formula, symmetry, method, R at λ = 650 nm [%]
Ca₂Ge₃Ga₂, "C2/m, monoclinic", ML-r2SCAN meta-GGA, 49.9